Machine-learning estimates, not calculations

When Fm-3m Pd(111) on Pm-3n Mo3Ga(100) is calculated with ML-estimated r²SCAN+rVV10, the W_sep is 4.55 J/m^2.